Estimated by a model fitted to DFT

* BAs(100) [F-43m] grown on TbN(100) [Fm-3m]: estimated r2SCAN+rVV10 interfacial work of separation 2.37 J m⁻²
* Ta5Si3(110) [I4/mcm] grown on W5Si3(110) [I4/mcm]: estimated r2SCAN+rVV10 interfacial work of separation 5.72 J m⁻²
* YAg(100) [Pm-3m] grown on TiGa3(001) [I4/mmm]: estimated r2SCAN+rVV10 interfacial work of separation 3.03 J m⁻²
* LiPb(10-11) [R-3m] grown on Co(10-10) [P6_3/mmc]: estimated r2SCAN+rVV10 interfacial work of separation 2.24 J m⁻²
* SrO(100) [Fm-3m] grown on PrOI(001) [P4/nmm]: estimated r2SCAN+rVV10 interfacial work of separation 0.21 J m⁻²
* RbCl(100) [Fm-3m] grown on MgO(100) [Fm-3m]: estimated r2SCAN+rVV10 interfacial work of separation 0.3 J m⁻²
* W2C(010) [Pbcn] grown on ZnPtF6(01-12) [R-3]: estimated r2SCAN+rVV10 (remark: this method failed a lab check: work of separation) interfacial work of separation 3.43 J m⁻²
* P63/mmc Li3P(0001) on R-3 CrBr3(0001): estimated r2SCAN+rVV10 interfacial work of separation 0.37 J m⁻²